Machine-learning estimates for known or invented materials.

## Ta8Cr2Si16C13 (Pmma), Si and C on each other's sites, charge: 0
ML-r²SCAN results
energy cost of swapping two nearby atoms: 2.10 eV

## Te8Pt(BC4N4)7(CN)4 (Cm)
ML-PBE0 results
estimated Eg: 1.89 eV

## Be3MgTe4 (P-43m)
ML-GW (G₀W₀@r2SCAN) results
estimated Eg: 3.38 eV

## AlSr/HfO2 interface
ML-r²SCAN results
remark: a learned potential made the glass
unrelaxed interfacial separation energy per unit area: 2.21 J/m2

## Ga2GeTe (I-42d)
ML-r²SCAN results
me*: 0.061 mₑ

## P213 ZrOS (110) covered by Pm-3m TlBr (110)
ML-r2SCAN+rVV10 with HSE06 band edges results
valence band offset (TlBr relative to ZrOS): 0.30 eV

## O4ScV (I41/amd), Cl replacing O
ML-r2SCAN with HSE06 band edges results
remark: further charges may be stable
(+/0) donor level above the valence band: 3.08 eV

## Pm-3m SrHg(110) on R-3c GaF3(10-14)
ML-r2SCAN+rVV10 results
remark: this method failed a lab check
interface separation energy: 2.04 J/m2

## MgN5O2P3Sr (P21/c), Zn replacing Mg
ML-HSE06 results
remark: further charges may be stable
(0/-) acceptor level above the valence band: 5.11 eV

## Ni3Cr/HfSiO4 interface
ML-r²SCAN results
remark: a learned potential made the glass
unrelaxed interfacial separation energy per unit area: 1.14 J/m2

## ClGe16H12NO2 (P-1)
ML-r2SCAN+rVV10 results
me*: 0.85 mₑ

## Pd (110)/ML phosphorene contact
ML-r2SCAN+rVV10 with HSE06 band edges results
remark: this method failed a lab check
n-type Schottky barrier height: 0.59 eV